ML estimates for known or invented materials (not simulated directly):

non-crystalline In2O3–HfO2–Ga2O3–TeO2 (46.5 mol% In2O3, 32.6 mol% HfO2, 8.5 mol% Ga2O3, 12.4 mol% TeO2)
functional: ML-r2SCAN+rVV10
remark: a learned potential made the glass
E: 108 GPa